Values estimated by a neural network.

With ML-r2SCAN, we obtain for tetragonal Zn$_2$LuO$_4$ [I4/mmm] a B$_0$ of 156 GPa.
Calculations on orthorhombic Ni$_2$Pt [Immm] with ML-r2SCAN yield a B$_0$ of 224 GPa.